Machine-learning estimates, not calculations

* Fm-3m HgF2(100) on Pnnm RuAs2(101): ML-predicted r2SCAN+rVV10 interface separation energy 2.1 J/m2
* tetragonal MnPd(001) on cubic PtP2(100): ML-predicted r2SCAN+rVV10 (remark: this method failed a lab check: work of separation) interface separation energy 3.1 J/m2
* orthorhombic Y3Ge4(001) on tetragonal CaMoO4(001): ML-predicted r2SCAN+rVV10 (remark: this method failed a lab check: work of separation) interface separation energy 1.2 J/m2
* TiAl(101) on In2O3(01−12) (corundum structure): ML-predicted r2SCAN+rVV10 (remark: this method failed a lab check: a work of adhesion's change between two substrates) work of interfacial separation per unit area 3.2 J/m2
* trigonal Ta2C(0001) on PuBr3-type DyCl3(001): ML-predicted r2SCAN+rVV10 (remark: this method failed a lab check: work of separation) interface separation energy 1.1 J/m2
* orthorhombic Ag3Sn(100) on tetragonal AlInAs2(100) [zincblende (110)]: ML-predicted r2SCAN+rVV10 (remark: this method failed a lab check: work of separation) interface separation energy 1 J/m2
* hexagonal Pd2Ge(11-21) on zinc-blende AlSb(110): ML-predicted r2SCAN+rVV10 (remark: this method failed a lab check: work of separation) interface separation energy 1.4 J/m2
* I4/mmm WSi2(001) on R32 Ni3S2(01-12): ML-predicted r2SCAN+rVV10 interface separation energy 3.3 J/m2
* cubic TaC(100) on hexagonal HfB2(10-11): ML-predicted r2SCAN+rVV10 interface separation energy 2.7 J/m2
* cubic LaSn3(111) on hexagonal Ru(10-10): ML-predicted r2SCAN+rVV10 interface separation energy 3.3 J/m2
* tugarinovite-type MoO2(100)/Cr(110) interface: ML-predicted r2SCAN+rVV10 (remark: this method has passed no lab check, and failed one on pairs that react) work of interfacial separation per unit area 2.8 J/m2
* orthorhombic IrSi(011) on bcc Nb(110): ML-predicted r2SCAN+rVV10 interface separation energy 4.3 J/m2
* hexagonal Zr3Al3C5(0001) on L21 Co2FeAl(111): ML-predicted r2SCAN+rVV10 interface separation energy 3.2 J/m2
* rhombohedral Bi2Te2S(0001) on rhombohedral ZnPtF6(01-12): ML-predicted r2SCAN+rVV10 interface separation energy 0.3 J/m2
* hexagonal La(0001) on orthorhombic BaPdS2(010): ML-predicted r2SCAN+rVV10 (remark: this method failed a lab check: work of separation) interface separation energy 2 J/m2
* tetragonal Ti3Ge(110) on C15 MgCu2(111): ML-predicted r2SCAN+rVV10 interface separation energy 3 J/m2
* NaTl-type LiGa(111) on fluorite-type NiSi2(110): ML-predicted r2SCAN+rVV10 interface separation energy 1.3 J/m2
* C49 ZrSi2(021) on zinc-blende BeTe(110): ML-predicted r2SCAN+rVV10 (remark: this method failed a lab check: work of separation) interface separation energy 0.7 J/m2
* tetragonal NbAs(101) on cubic MgAu(111): ML-predicted r2SCAN+rVV10 interface separation energy 2 J/m2
* monoclinic ZrTe3(001) on perovskite GdScO3(001): ML-predicted r2SCAN+rVV10 (remark: this method failed a lab check: work of separation) interface separation energy 0.6 J/m2
* cubic CrN(100) on cubic ZnAl2O4(100): ML-predicted r2SCAN+rVV10 interface separation energy 2 J/m2
* cubic LaPb3(100) on β-PbF2(111): ML-predicted r2SCAN+rVV10 (remark: this method failed a lab check: work of separation) interface separation energy 0.9 J/m2
* trigonal BaSb2O6(11-20) on SnSe(010) (Cmcm): ML-predicted r2SCAN+rVV10 interface separation energy 0.6 J/m2
* tetragonal ZrH2(101) on tetragonal SmSF(001): ML-predicted r2SCAN+rVV10 (remark: this method failed a lab check: work of separation) interface separation energy 1.4 J/m2